Surrogate-model predictions

According to estimated r2SCAN meta-GGA, N migration by the interstitial mechanism in HfO2 (space group Pca21) (polar orthorhombic, charge -3) has a migration barrier of 1.3 eV. At the ML-predicted HSE06 hybrid DFT level, a vanadium dopant on a Si site paired with a Bi dopant on a C site in 4H-SiC (remark: shallow levels aren't counted) shows an ε(0/-) − Ev of 2.9 eV. At the ML-estimated HSE06 hybrid DFT level, Se on O's site next to interstitial Cu in α-Al2O3 (space group R-3c) shows a binding energy of the complex (positive if bound) for Se_O⁰ + Cuᵢ⁻ -> (Se_O–Cuᵢ)⁻ of 0.88 eV.